cubic BaLaPt4 (space group F-43m, cubic), (100) surface plane by ML-r2SCAN meta-GGA → vacuum work function 2.66 eV
Si-Ta-Al-O-N glass (cation ratio Si:Ta:Al = 91:6:3, N/(N+O) = 0.07) by an ML model of a learned potential → mass per unit volume 2.60 g/cc